Y3Mg2AgAu3 [Amm2], (115) surface
functional: ML-RPBE
adsorption energy of S by RPBE: -2.63 eV

TbMoN3 [Iba2]
functional: ML-HSE06
remark: 4f levels left out
estimated band gap: 2.23 eV

RbErO2 (10-11) on a germanium (100) substrate, coincidence cell 2
functional: ML-r2SCAN+rVV10 with HSE06 band edges
remark: 4f levels left out
valence offset (film less substrate): -3.41 eV

glassy SiN0.19 (mass density 2.528 g cm⁻³)
functional: ML-r2SCAN+rVV10
remark: a learned potential made the glass
formation energy: -0.03 eV/atom